Estimates for ideal, clean interfaces

| Formula | Functional | Remark | Ideal work of separation (W_sep) [J/m^2] |
|---|---|---|---|
| cubic YIr2 (111)/hexagonal SrAgP (0001) stack | ML-r²SCAN+rVV10 | this method failed a lab check: work of separation | 2.7 |